Estimated by a model fitted to DFT

- A-La<sub>2</sub>O<sub>3</sub>, Na–Zr complex (Na<sub>La</sub>–Zr<sub>La</sub>): ML-predicted DFT-HSE06 (remark: shallow levels aren't counted) charge-state transition level (+/-) referenced to the VBM 1.13 eV